Predictions of a model fitted to DFT for known or invented materials (not calculations)

NaPuTiO6 in P1, triclinic by ML-r2SCAN + spin-orbit coupling → spin-splitting strength α in the conduction band 0.0983 eV Å
Ag2Te2S5 in P-1, triclinic by ML-r2SCAN + spin-orbit coupling → spin-splitting strength α in the conduction band 0.0000 eV Å
KAl3As2S2 in Pmc21, orthorhombic by ML-r2SCAN + spin-orbit coupling → spin-splitting strength α in the conduction band 0.0807 eV Å
CsKHfSe3 in Cmcm, orthorhombic by ML-r2SCAN + spin-orbit coupling → spin-splitting strength α in the conduction band 0.0000 eV Å